{"compound": "Fe₄MgO₁₂Zr₃", "space_group": "#164", "method": "ML-HSE", "reflectance below the gap": 0.151}
{"compound": "BeCsF₄Na", "space_group": "#76", "method": "ML-HSE", "reflectance below the gap": 0.0292}
{"compound": "AcF₃", "space_group": "#176", "method": "ML-r²SCAN", "reflectance below the gap": 0.0470}
{"compound": "O₁₂Rh₃Y₄Zr", "space_group": "#15", "method": "ML-PBEsol+U", "reflectance below the gap": 0.217}
{"compound": "O₆TaVZr", "space_group": "#102", "method": "ML-HSE", "reflectance below the gap": 0.140}
{"compound": "N₂NaNb₄O₁₆Rb", "space_group": "#15", "method": "ML-HSE", "reflectance below the gap": 0.088}
{"compound": "Na6Ti3WN8", "space_group": "P212121", "method": "ML-HSE", "reflectance below the gap": 0.140}
{"compound": "Ba₆S₈Se₃TeTi₃", "space_group": "#173", "method": "ML-r2SCAN and r2SCAN+rVV10", "reflectance below the gap": 0.186}
{"compound": "HfMgO₆Rh₂", "space_group": "#14", "method": "ML-HSE", "reflectance below the gap": 0.165}
{"compound": "HfTaGaO6", "space_group": "P42nm", "method": "ML-HSE", "reflectance below the gap": 0.125}
{"compound": "La₃O₁₈Ti₂Tl₉", "space_group": "#5", "method": "ML-HSE", "reflectance below the gap": 0.160}
{"compound": "CaCs₂F₈Hf", "space_group": "#82", "method": "ML-r²SCAN", "reflectance below the gap": 0.0396}
{"compound": "CaBi2B4O10", "space_group": "P-1", "method": "ML-HSE", "reflectance below the gap": 0.093}
{"compound": "Al₂Cd₂Te₅", "space_group": "#164", "method": "ML-r2SCAN and r2SCAN+rVV10", "reflectance below the gap": 0.234}
{"compound": "CeNaNbO₇Pu", "space_group": "#63", "method": "ML-HSE", "reflectance below the gap": 0.134}
{"compound": "Zn2AlV3O8", "space_group": "R-3m", "method": "ML-r2SCAN+U and HSE06", "reflectance below the gap": 0.120}
{"compound": "MnO₈Sr₂Ti₂", "space_group": "#114", "method": "ML-HSE", "reflectance below the gap": 0.123}
{"compound": "PdS₃₂Ti₁₅", "space_group": "#160", "method": "ML-r2SCAN and r2SCAN+rVV10", "reflectance below the gap": 0.359}
{"compound": "B₂HfO₆Sr", "space_group": "#148", "method": "ML-r²SCAN", "reflectance below the gap": 0.076}
{"compound": "K2C3F3N3H", "space_group": "Cmcm", "method": "ML-r²SCAN", "reflectance below the gap": 0.0445}
{"compound": "Ca15SnAsP13", "space_group": "Pm", "method": "ML-HSE", "reflectance below the gap": 0.226}
{"compound": "AgS₄ScSn", "space_group": "#74", "method": "ML-r²SCAN", "reflectance below the gap": 0.232}
{"compound": "O₆PbPtTe", "space_group": "#163", "method": "ML-HSE", "reflectance below the gap": 0.139}
{"compound": "BaCFO₃Rb", "space_group": "#189", "method": "ML-HSE", "reflectance below the gap": 0.0451}